These calculated values have been blurred a little, so none is exact

{"compound": "wurtzite GaN", "space_group": "P63mc", "system": "germanium–magnesium complex (Ge_Ga–Mg_Ga)", "method": "approximate HSE06", "binding energy of the complex (energy cost of separating the pair) for E_F at the CBM [eV]": 0.34}
{"compound": "monoclinic ZrO2", "space_group": "P21/c", "system": "N on O's site next to Si on Zr's site", "method": "approximate HSE06", "remark": "the host may rearrange around N_O(+3)", "binding energy of the complex (energy cost of separating the pair) for N_O^3+ + Si_Zr^0 -> (N_O–Si_Zr)^3+ [eV]": 2.58}
{"compound": "beta-Ga2O3", "space_group": "C2/m", "system": "Ca on Ga's site next to Zr on Ga's site", "method": "approximate HSE06", "binding energy of the complex (energy cost of separating the pair) for neutral pair from neutral constituents [eV]": 3.77}
{"compound": "4H-SiC", "space_group": "P63mc", "system": "C on Si's site next to Ti on Si's site", "method": "approximate HSE06", "binding energy of the complex (energy cost of separating the pair) for C_Si^0 + Ti_Si^1- -> (C_Si–Ti_Si)^1- [eV]": 0.08}
{"compound": "bixbyite Y2O3", "system": "aluminum–zirconium complex (Al_Y–Zr_Y)", "method": "approximate HSE06", "binding energy of the complex (energy cost of separating the pair) for Al_Y^1- + Zr_Y^0 -> (Al_Y–Zr_Y)^1- [eV]": 0.07}
{"compound": "β-Si3N4", "space_group": "P63/m", "system": "oxygen–oxygen complex (O_N–O_N)", "method": "approximate HSE06", "remark": "the host may rearrange around O_N–O_N(-2); the host may rearrange around O_N(-1)", "binding energy of the complex (energy cost of separating the pair) for O_N^1- + O_N^1- -> (O_N–O_N)^2- [eV]": 0.51}
{"compound": "o-HfO2", "space_group": "Pca21", "system": "strontium–zirconium complex (Sr_Hf–Zr_Hf)", "method": "approximate HSE06", "binding energy of the complex (energy cost of separating the pair) for Sr_Hf^2- + Zr_Hf^0 -> (Sr_Hf–Zr_Hf)^2- [eV]": 0.25}
{"compound": "tetragonal SrTiO3", "system": "magnesium–niobium complex (Mg_Ti–Nb_Ti)", "method": "approximate HSE06", "remark": "sensitive to the host's soft mode; the perfect host can distort, which the reference lacks; the host may rearrange around Mg_Ti–Nb_Ti(+1); the host may rearrange around Mg_Ti(0)", "binding energy of the complex (energy cost of separating the pair) for Mg_Ti^0 + Nb_Ti^1+ -> (Mg_Ti–Nb_Ti)^1+ [eV]": 0.06}
{"compound": "anatase TiO2", "space_group": "I41/amd", "system": "Al on Ti's site next to Y on Ti's site", "method": "approximate HSE06", "binding energy of the complex (energy cost of separating the pair) for neutral pair from neutral constituents [eV]": 1.12}
{"compound": "diamond cubic Si", "space_group": "Fd-3m", "system": "aluminum–sodium complex (Al_Si–Na_i)", "method": "approximate HSE06", "binding energy of the complex (energy cost of separating the pair) for neutral pair from neutral constituents [eV]": 1.9}
{"compound": "theta-Al2O3", "system": "hafnium–hydrogen complex (Hf_Al–H_i)", "method": "approximate HSE06", "binding energy of the complex (energy cost of separating the pair) for Hf_Al^1- + H_i^1- -> (Hf_Al–H_i)^2- [eV]": -0.07}
{"compound": "zinc-blende GaAs", "space_group": "F-43m", "system": "In on Ga's site next to In on Ga's site", "method": "approximate HSE06", "binding energy of the complex (energy cost of separating the pair) for neutral pair from neutral constituents [eV]": 0.66}